Estimates for ideal, clean interfaces

Q: What does surrogate r²SCAN+rVV10 give for Cmcm Gd3NbO7(010) on I-42d CaGeN2(001)?
A: The work of interfacial separation is 1.6 J/m2.

Task: estimate the surrogate r²SCAN+rVV10 result for a film of rock-salt MgO(100) on orthorhombic InVO₄(011).
Answer: work of interfacial separation 0.6 J/m2

Task: estimate the surrogate r²SCAN+rVV10 result for a film of fcc Th(111) on α-Pt₂Si(112).
Answer: work of interfacial separation 4 J/m2

Task: estimate the surrogate r²SCAN+rVV10 result for a film of cubic ScNiSb(110) on rhombohedral CsGeI₃(112̄0).
Answer: work of interfacial separation 1.4 J/m2

Task: estimate the surrogate r²SCAN+rVV10 result for a film of cubic LaPb₃(100) on hexagonal Cr₂AlC(0001).
Answer: work of interfacial separation 2.9 J/m2

Task: estimate the surrogate r²SCAN+rVV10 result for a film of tetragonal Mo₂B(001) on orthorhombic Cu₃Sn(001).
Answer: work of interfacial separation 3.4 J/m2

Task: estimate the surrogate r²SCAN+rVV10 result for a film of fcc Ac(100) on tetragonal TiAlN₂(001) [rock salt (100)].
Answer: work of interfacial separation 1.6 J/m2

Q: What does surrogate r²SCAN+rVV10 give for a film of C49 ZrSi₂(021) on tetragonal Mn₂Au(110)?
A: The work of interfacial separation is 2.5 J/m2.

Task: estimate the surrogate r²SCAN+rVV10 result for Fd-3m C(111) on P-3m1 BaMg2As2(10-11).
Answer: work of interfacial separation 1.3 J/m2

Task: estimate the surrogate r²SCAN+rVV10 result for a film of C15 HfMo₂(110) on CsCl-type NdCd(100).
Answer: work of interfacial separation 3.4 J/m2

Task: estimate the surrogate r²SCAN+rVV10 result for a film of orthorhombic Cu₃Ge(001) on orthorhombic Y₃Ge₅(010).
Answer: work of interfacial separation 1.9 J/m2

Task: estimate the surrogate r²SCAN+rVV10 result for a film of hexagonal Tm(101̄1) on zircon-type YVO₄(100) (remark: this method failed a lab check: work of separation).
Answer: work of interfacial separation 2.7 J/m2

Task: estimate the surrogate r²SCAN+rVV10 result for a film of hexagonal Ti₂AlC(0001) on hexagonal Hf₅Ge₃(101̄0).
Answer: work of interfacial separation 4.2 J/m2

Q: What does surrogate r²SCAN+rVV10 give for a film of cubic Ir(110) on L12 ScRh₃(100)?
A: The work of interfacial separation is 4.9 J/m2.

Q: What does surrogate r²SCAN+rVV10 give for a film of tetragonal Ba₂Nb₅O₉(001) on L21 Co₂FeAl(110)?
A: The work of interfacial separation is 1.8 J/m2.

Q: What does surrogate r²SCAN+rVV10 give for a film of hexagonal NiSb(101̄1) on trigonal MgI₂(011̄1) (remark: this method failed a lab check: work of separation)?
A: The work of interfacial separation is 0.7 J/m2.

Q: What does surrogate r²SCAN+rVV10 give for a film of rhombohedral KLuS₂(0001) on wurtz-stannite Cu₂CdSiSe₄(010)?
A: The work of interfacial separation is 0.4 J/m2.

Task: estimate the surrogate r²SCAN+rVV10 result for Cmcm CaSO4(010) on Fmmm Cs2P3(001).
Answer: work of interfacial separation 0.3 J/m2

Task: estimate the surrogate r²SCAN+rVV10 result for a film of tetragonal Zr₃Te(100) on cubic GaAs(100) (remark: this method failed a lab check: work of separation).
Answer: work of interfacial separation 3.1 J/m2

Q: What does surrogate r²SCAN+rVV10 give for a film of orthorhombic ZrSi(111) on monoclinic CuAl(112̄)?
A: The work of interfacial separation is 2.6 J/m2.

Q: What does surrogate r²SCAN+rVV10 give for NiAl(110) on TiO2(001) (anatase structure) (remark: this method failed a lab check: a work of adhesion's change between two substrates)?
A: The work of separation (WoS) is 1.2 J/m2.

Task: estimate the surrogate r²SCAN+rVV10 result for a film of cubic FeRh(110) on cubic LaNi₂(110).
Answer: work of interfacial separation 3.3 J/m2

Task: estimate the surrogate r²SCAN+rVV10 result for a film of body-centered tetragonal In(110) on orthorhombic BaSiO₃(001) (remark: this method failed a lab check: work of separation).
Answer: work of interfacial separation 0.5 J/m2

Task: estimate the surrogate r²SCAN+rVV10 result for a film of hcp Er(101̄0) on trigonal Rb₂PtC₂(101̄0) (remark: this method failed a lab check: work of separation).
Answer: work of interfacial separation 0.7 J/m2